Estimated by a model fitted to DFT

{"formula": "Pm-3m NbO(100) on Fm-3m GeTe(100)", "xc": "ML-r2SCAN+rVV10", "remark": "this method failed a lab check: work of separation", "work of separation [J/m²]": 2.4}
{"formula": "Na(110)/β-gallia-type Ga2O3(010)", "xc": "ML-r2SCAN+rVV10", "remark": "this method failed a lab check: a work of adhesion's change between two substrates", "work of separation [J/m²]": 1.9}
{"formula": "fcc Cu(111)/orthorhombic AlGaN2(110) [wurtzite (10-10)]", "xc": "ML-r2SCAN+rVV10", "remark": "this method failed a lab check: work of separation", "work of separation [J/m²]": 2}
{"formula": "tetragonal Nb3Si(100)/trigonal SiTe2(10-10)", "xc": "ML-r2SCAN+rVV10", "work of separation [J/m²]": 2.8}
{"formula": "Cmcm NiB(111) on Cmcm LaRh(001)", "xc": "ML-r2SCAN+rVV10", "work of separation [J/m²]": 2.7}
{"formula": "CsCl-type YbPd(111)/hexagonal YSi2(10-10)", "xc": "ML-r2SCAN+rVV10", "work of separation [J/m²]": 2.9}
{"formula": "R-3m Bi2Se3(0001) on R-3m Sb2Te3(0001)", "xc": "ML-r2SCAN+rVV10", "work of separation [J/m²]": 0.3}
{"formula": "orthorhombic Ti3B4(001)/trigonal Er2O2Se(0001)", "xc": "ML-r2SCAN+rVV10", "remark": "this method failed a lab check: work of separation", "work of separation [J/m²]": 2.1}
{"formula": "hexagonal Tc(10-11)/face-centered cubic Ni(100)", "xc": "ML-r2SCAN+rVV10", "work of separation [J/m²]": 5.2}
{"formula": "Nb(110)/CaWO4(001)", "xc": "ML-r2SCAN+rVV10", "remark": "this method failed a lab check: a work of adhesion's change between two substrates", "work of separation [J/m²]": 1.6}
{"formula": "tetragonal WSi2(001)/cubic LaMg(100)", "xc": "ML-r2SCAN+rVV10", "work of separation [J/m²]": 3.1}
{"formula": "perovskite Ti3AlN(100)/cubic PbS(100)", "xc": "ML-r2SCAN+rVV10", "remark": "this method failed a lab check: work of separation", "work of separation [J/m²]": 2.1}
{"formula": "rhombohedral NaHF2(01-12)/cubic MgSe(100)", "xc": "ML-r2SCAN+rVV10", "work of separation [J/m²]": 0.4}
{"formula": "Rh(001)/Ta2C(01−11)", "xc": "ML-r2SCAN+rVV10", "remark": "this method has passed no lab check, and failed one on pairs that react", "work of separation [J/m²]": 5.1}
{"formula": "I4/mcm Mo5Ge3(110) on P6222 NbGe2(0001)", "xc": "ML-r2SCAN+rVV10", "work of separation [J/m²]": 3.6}
{"formula": "cubic YH2(111)/cubic TbHg(100)", "xc": "ML-r2SCAN+rVV10", "work of separation [J/m²]": 1.8}
{"formula": "P63/mmc MnAs(10-10) on Fm-3m SrO(100)", "xc": "ML-r2SCAN+rVV10", "remark": "this method failed a lab check: work of separation", "work of separation [J/m²]": 0.6}
{"formula": "α-B6O(10-11)/tetragonal GeO2(101)", "xc": "ML-r2SCAN+rVV10", "work of separation [J/m²]": 3.6}
{"formula": "hexagonal VB2(10-11)/face-centered cubic Pb(111)", "xc": "ML-r2SCAN+rVV10", "work of separation [J/m²]": 1.5}
{"formula": "cubic RbI(100)/trigonal SnS2(0001)", "xc": "ML-r2SCAN+rVV10", "work of separation [J/m²]": 0.2}
{"formula": "Cmcm BaPd(010) on Fm-3m SnF3(110)", "xc": "ML-r2SCAN+rVV10", "remark": "this method failed a lab check: work of separation", "work of separation [J/m²]": 2.2}
{"formula": "t-HfO2(101)/rhombohedral RbErS2(0001)", "xc": "ML-r2SCAN+rVV10", "work of separation [J/m²]": 0.3}
{"formula": "cubic CoAl(100)/antiperovskite Ti3AlC(110)", "xc": "ML-r2SCAN+rVV10", "work of separation [J/m²]": 6.2}
{"formula": "Pm-3m BaMoO3(100) on F-43m ZnTe(100)", "xc": "ML-r2SCAN+rVV10", "remark": "this method failed a lab check: work of separation", "work of separation [J/m²]": 0.9}